- tetragonal RhNiCuIn in P4/nmm, tetragonal: ML-r2SCAN stiffness coefficient c12 136 GPa
- KNa2CdBiO in Cmcm: ML-r²SCAN+rVV10 stiffness coefficient c12 17 GPa
- monoclinic La2YPuBi4 in P2/m, monoclinic: ML-r²SCAN+rVV10 stiffness coefficient c12 29 GPa
- cubic Sc15Al6In2Ni2 in Im-3, cubic: ML-r2SCAN stiffness coefficient c12 46 GPa